# Properties predicted by machine learning for real and hypothetical materials

We ran ML-r2SCAN+D3 on amorphous silicon-arsenic-tellurium (9 at.% Si, 59 at.% As and 32 at.% Te) (remark: a learned potential made the glass) and found that its ΔE_form is 0.09 eV atom⁻¹.

We ran ML-DFT-r2SCAN on monoclinic Sr3TiAg (C2/m) and found that its unscreened plasma frequency is 1.56 eV.